TiSi2 (111) [Fddd] on a hexagonal LaBr3 (10-11) substrate was studied in ML-r2SCAN+rVV10 with HSE06 band edges (remark: this method failed a lab check), where its Schottky barrier Φn equals 1.63 eV.
lithium strontium manganese nitride (LiSr2Mn2N3) [C2/c] was studied in ML-r2SCAN and HSE06, where its ε_inf equals 6.93.